Surrogate-model predictions

Pm-3m RuAl (111) grown on Cmcm TiSi2 (021)
functional: ML-r2SCAN+rVV10
work of separation: 4.91 J m⁻²

Im-3m Nb(111) on R-3m KYS2(0001)
functional: ML-r2SCAN+rVV10
remark: this method failed a lab check: work of separation
work of separation: 0.33 J m⁻²

Fm-3m CdF2 (110) grown on Pnma LaGaO3 (100)
functional: ML-r2SCAN+rVV10
work of separation: 1.66 J m⁻²

Pm-3m NdB6 (111) grown on R-3m Ti5Al2C3 (0001)
functional: ML-r2SCAN+rVV10
work of separation: 3.68 J m⁻²

Im-3m Li(110) on F-43m LiAlSi(110)
functional: ML-r2SCAN+rVV10
remark: this method failed a lab check: work of separation
work of separation: 1.36 J m⁻²

Fm-3m Rh2P (111) grown on Pm-3m ScPt (110)
functional: ML-r2SCAN+rVV10
work of separation: 2.9 J m⁻²

C2/m Nb2Se (001) grown on R-3c Ni3C (10-14)
functional: ML-r2SCAN+rVV10
work of separation: 2.5 J m⁻²

Pm-3n W (111) grown on R-3m RbHoSe2 (0001)
functional: ML-r2SCAN+rVV10
remark: this method failed a lab check: work of separation
work of separation: 0.49 J m⁻²